# Estimates from a network trained on simulations for materials that may not exist (not calculations)

Compound	Method	Remark	Result
In0.875Al0.125As/AlAs0.75Sb0.25 on InAs0.5625P0.4375(001)	ML-HSE06 with spin–orbit coupling	this method failed a lab check	barrier height for holes going from In0.875Al0.125As to AlAs0.75Sb0.25 0.04 eV
In0.8125Ga0.1875As0.6875P0.3125/In0.125Al0.875As heterojunction (substrate: GaSb(001))	ML-HSE06 with spin–orbit coupling	this method failed a lab check	barrier height for holes going from In0.8125Ga0.1875As0.6875P0.3125 to In0.125Al0.875As 0.14 eV
InP/Al0.8125Ga0.1875As heterojunction (substrate: GaAs(001))	ML-HSE06 with spin–orbit coupling	this method failed a lab check	barrier height for holes going from InP to Al0.8125Ga0.1875As 0.15 eV
In0.625Ga0.375Sb/In0.125Al0.875Sb heterojunction (substrate: GaSb(001))	ML-HSE06 with spin–orbit coupling	this method failed a lab check	barrier height for holes going from In0.625Ga0.375Sb to In0.125Al0.875Sb 0.52 eV
In0.5Ga0.5As0.0625Sb0.9375/AlAs0.125Sb0.875 heterojunction (substrate: GaSb(001))	ML-HSE06 with spin–orbit coupling	this method failed a lab check	barrier height for holes going from In0.5Ga0.5As0.0625Sb0.9375 to AlAs0.125Sb0.875 0.63 eV
InP0.9375Sb0.0625/CdS0.25Se0.6875Te0.0625 heterojunction (substrate: ZnTe(001))	ML-HSE06 with spin–orbit coupling	this method failed a lab check	barrier height for holes going from InP0.9375Sb0.0625 to CdS0.25Se0.6875Te0.0625 0.57 eV
InAs0.3125P0.6875/In0.375Al0.5Ga0.125P0.9375Sb0.0625 on GaAs(110)	ML-HSE06 with spin–orbit coupling	this method failed a lab check	barrier height for holes going from InAs0.3125P0.6875 to In0.375Al0.5Ga0.125P0.9375Sb0.0625 0.49 eV
In0.1875Ga0.8125Sb/In0.5625Al0.4375As heterojunction (substrate: InP(001))	ML-HSE06 with spin–orbit coupling	this method failed a lab check	barrier height for holes going from In0.1875Ga0.8125Sb to In0.5625Al0.4375As 1.18 eV
Si0.84375Ge0.15625/Si0.5Ge0.5 heterojunction (substrate: Si0.75Ge0.25(110))	ML-HSE06 with spin–orbit coupling	this method failed a lab check	barrier height for holes going from Si0.84375Ge0.15625 to Si0.5Ge0.5 -0.33 eV
Al0.875Ga0.125As/In0.125Al0.125Ga0.75P heterojunction (substrate: Ge(110))	ML-HSE06 with spin–orbit coupling	this method failed a lab check	barrier height for holes going from Al0.875Ga0.125As to In0.125Al0.125Ga0.75P -0.05 eV
CdS0.1875Te0.8125/MgTe heterojunction (substrate: CdTe(110))	ML-HSE06 with spin–orbit coupling	this method failed a lab check	barrier height for holes going from CdS0.1875Te0.8125 to MgTe 0.59 eV
In0.375Ga0.625As/Si0.875Ge0.125 heterojunction (substrate: Ge(001))	ML-HSE06 with spin–orbit coupling	this method failed a lab check	barrier height for holes going from In0.375Ga0.625As to Si0.875Ge0.125 0.14 eV
GaAs0.375Sb0.625/In0.25Ga0.75As0.25P0.75 heterojunction (substrate: InP(001))	ML-HSE06 with spin–orbit coupling	this method failed a lab check	barrier height for holes going from GaAs0.375Sb0.625 to In0.25Ga0.75As0.25P0.75 0.57 eV
InP/InP0.6875Sb0.3125 heterojunction (substrate: Zn0.125Cd0.875Se(001))	ML-HSE06 with spin–orbit coupling	this method failed a lab check	barrier height for holes going from InP to InP0.6875Sb0.3125 -0.53 eV
Hg0.0625Zn0.6875Cd0.25Se/In0.125Al0.875As heterojunction (substrate: In0.375Ga0.625As(001))	ML-HSE06 with spin–orbit coupling	this method failed a lab check	barrier height for holes going from Hg0.0625Zn0.6875Cd0.25Se to In0.125Al0.875As -0.45 eV
In0.5Ga0.5Sb/In0.375Al0.625Sb heterojunction (substrate: InAs(001))	ML-HSE06 with spin–orbit coupling	this method failed a lab check	barrier height for holes going from In0.5Ga0.5Sb to In0.375Al0.625Sb 0.30 eV
GaAs/Al0.8125Ga0.1875As heterojunction (substrate: InP(001))	ML-HSE06 with spin–orbit coupling	this method failed a lab check	barrier height for holes going from GaAs to Al0.8125Ga0.1875As 0.47 eV
Zn0.75Mg0.25S0.125Se0.875/Cd0.6875Mg0.3125S heterojunction (substrate: Zn0.625Cd0.375Se(001))	ML-HSE06 with spin–orbit coupling	this method failed a lab check	barrier height for holes going from Zn0.75Mg0.25S0.125Se0.875 to Cd0.6875Mg0.3125S 0.66 eV
GaAs0.5Sb0.5/In0.0625Al0.9375As on GaAs(110)	ML-HSE06 with spin–orbit coupling	this method failed a lab check	barrier height for holes going from GaAs0.5Sb0.5 to In0.0625Al0.9375As 1.17 eV
GaAs0.25P0.75/In0.3125Ga0.6875As0.3125P0.6875 heterojunction (substrate: In0.25Ga0.75As(001))	ML-HSE06 with spin–orbit coupling	this method failed a lab check	barrier height for holes going from GaAs0.25P0.75 to In0.3125Ga0.6875As0.3125P0.6875 0.10 eV
Al0.9375Ga0.0625As0.0625P0.9375/Ge0.9375Sn0.0625 on AlAs0.0625P0.9375(001)	ML-HSE06 with spin–orbit coupling	this method failed a lab check	barrier height for holes going from Al0.9375Ga0.0625As0.0625P0.9375 to Ge0.9375Sn0.0625 -1.95 eV
Cd0.125Mg0.875Se/AlAs0.8125P0.1875 heterojunction (substrate: InAs(001))	ML-HSE06 with spin–orbit coupling	this method failed a lab check	barrier height for holes going from Cd0.125Mg0.875Se to AlAs0.8125P0.1875 -1.37 eV
Si/GaAs0.8125P0.1875 heterojunction (substrate: GaAs(001))	ML-HSE06 with spin–orbit coupling	this method failed a lab check	barrier height for holes going from Si to GaAs0.8125P0.1875 -0.04 eV
Si0.125Ge0.875/Si0.875Ge0.125 on Si0.625Ge0.375(001)	ML-HSE06 with spin–orbit coupling	this method failed a lab check	barrier height for holes going from Si0.125Ge0.875 to Si0.875Ge0.125 0.67 eV
Mg0.0625Zn0.9375O/Al0.25Ga0.75N heterojunction (substrate: GaN(0001))	ML-HSE06 with spin–orbit coupling	this method failed a lab check	barrier height for holes going from Mg0.0625Zn0.9375O to Al0.25Ga0.75N 0.23 eV
Si/Si0.9375Ge0.0625 on Si0.75Ge0.25(001)	ML-HSE06 with spin–orbit coupling	this method failed a lab check	barrier height for holes going from Si to Si0.9375Ge0.0625 -0.03 eV
In0.0625Al0.75Ga0.1875Sb/Hg0.1875Mg0.8125S0.0625Se0.9375 heterojunction (substrate: GaSb(001))	ML-HSE06 with spin–orbit coupling	this method failed a lab check	barrier height for holes going from In0.0625Al0.75Ga0.1875Sb to Hg0.1875Mg0.8125S0.0625Se0.9375 1.66 eV
In0.0625Al0.9375As0.5P0.5/GaAs0.625P0.375 heterojunction (substrate: GaP(001))	ML-HSE06 with spin–orbit coupling	this method failed a lab check	barrier height for holes going from In0.0625Al0.9375As0.5P0.5 to GaAs0.625P0.375 -0.61 eV
ZnS0.125Se0.875/In0.625Al0.375P heterojunction (substrate: GaAs(110))	ML-HSE06 with spin–orbit coupling	this method failed a lab check	barrier height for holes going from ZnS0.125Se0.875 to In0.625Al0.375P -0.44 eV
GaAs0.0625Sb0.9375/Hg0.5625Zn0.4375Se heterojunction (substrate: In0.0625Ga0.9375As(110))	ML-HSE06 with spin–orbit coupling	this method failed a lab check	barrier height for holes going from GaAs0.0625Sb0.9375 to Hg0.5625Zn0.4375Se 1.21 eV
Al0.0625Ga0.9375As/InP heterojunction (substrate: Al0.0625Ga0.9375As(001))	ML-HSE06 with spin–orbit coupling	this method failed a lab check	barrier height for holes going from Al0.0625Ga0.9375As to InP 0.24 eV
In0.5Ga0.5P/ZnSe on Ge(001)	ML-HSE06 with spin–orbit coupling	this method failed a lab check	barrier height for holes going from In0.5Ga0.5P to ZnSe 0.40 eV